Estimated by a model fitted to DFT

At the ML-estimated r²SCAN+rVV10 level, a F-43m AlP(110)/I-42d CuAlSe2(110) junction shows a work of separation of 1.73 J/m².

According to ML-estimated r²SCAN+rVV10, a P63/mmc Tm(10-10)/Fm-3m RbF(100) junction (remark: this method failed a lab check: work of separation) has a work of separation of 0.64 J/m².